Estimated by a model fitted to DFT

1. Fm-3m Au(111) on Pnma SrCO3(101): ML-r²SCAN+rVV10 (remark: this method failed a lab check: work of separation) work of separation per unit area 0.5 J/m^2
2. Na<sub>3</sub>AgO<sub>2</sub>(001) covered by ZrSi(010): ML-r²SCAN+rVV10 (remark: this method failed a lab check: work of separation) work of separation per unit area 0.5 J/m^2
3. ZrTe<sub>3</sub>(10-1) covered by fcc Co(110): ML-r²SCAN+rVV10 work of separation per unit area 1.9 J/m^2
4. Sr<sub>2</sub>PdO<sub>3</sub>(001) covered by SrGa<sub>2</sub>Te<sub>4</sub>(010): ML-r²SCAN+rVV10 work of separation per unit area 0.5 J/m^2